Task: estimate the ML-r2SCAN with HSE06 band edges result for a Li<sub>Ca</sub> center in Ca<sub>2</sub>CuZn<sub>2</sub>P<sub>3</sub> (P6<sub>3</sub>/mmc) (remark: further charges may be stable).
Answer: acceptor ionization energy (0/−1) 0.03 eV

Q: What does ML-r2SCAN with HSE06 band edges give for a V<sub>N</sub> center in SrGe<sub>6</sub>N<sub>8</sub> (Imm2) (remark: further charges may be stable)?
A: The acceptor ionization energy (0/−1) is 2.71 eV.

Q: What does ML-DD-RSH-CAM give for a V<sub>Te</sub> center in MgGa<sub>4</sub>Sb<sub>4</sub>Te (R3m) (remark: further charges may be stable)?
A: The acceptor ionization energy (0/−1) is 0.89 eV.

Q: What does ML-r2SCAN+rVV10 with HSE06 band edges give for a Sb<sub>i</sub> center in InAlSb<sub>2</sub> (R3m) (remark: further charges may be stable)?
A: The acceptor ionization energy (0/−1) is 0.59 eV.